{"compound": "magnesium phosphide (Mg3P2)", "space_group": "No. 206", "system": "substitutional O impurity at the P site (OP)", "method": "ML-hybrid DFT (HSE06)", "remark": "further charges may be stable", "(+1/0) defect level above the top of the valence band [eV]": 2.02}
{"compound": "single-layer MoSSe (S side down) on a TaN (100) electrode", "method": "ML-r2SCAN+rVV10", "Wad (unrelaxed) [J/m²]": 1.75}
{"compound": "Sc2NiGeSi", "space_group": "No. 12", "system": "Sc_Ni + Ni_Sc antisite pair, charge: 0", "method": "ML-DFT (r2SCAN)", "formation energy of a pair of neighbouring anti-site defects [eV]": 2.85}
{"compound": "Sc3Fe4Ge4(105) surface", "space_group": "No. 71", "method": "ML-DFT (r2SCAN)", "meta-GGA (r2SCAN) adsorption energy for *H [eV]": -0.89}
{"compound": "Ho2CuPb3C4O13", "space_group": "No. 13", "system": "at 300 K", "method": "ML-DFT (r2SCAN)", "lattice thermal conductivity without isotope scattering [W/(m·K)]": 1.14}
{"compound": "orthorhombic Ag3AsS4 (110) on cubic pyrochlore Ca2Ta2O7 (100)", "method": "ML-r2SCAN+rVV10", "remark": "this method failed a lab check", "W_sep [J/m²]": 0.72}
{"compound": "ZrNb3O6", "space_group": "No. 182", "method": "ML-r2SCAN+U", "predicted band gap [eV]": 0.98}
{"compound": "a-Fe60Si8P32 (at.%)", "method": "ML-DFT (r2SCAN)", "remark": "a learned potential made the glass", "energy of formation ΔEf [eV/atom]": -0.14}